Estimates for ideal, clean interfaces

cubic NiSi₂ (110) deposited on cubic Li₃Sb (110)
functional: ML-r2SCAN+rVV10
remark: this method failed a lab check: work of separation
work of separation W_sep: 1.1 J m-2

MgB-terminated aluminium diboride-type MgB₂ (101̄4) with an Au (111) overlayer
functional: ML-r2SCAN+rVV10
remark: this method has passed no lab check, and failed one on pairs that react
work of separation W_sep: 2.4 J m-2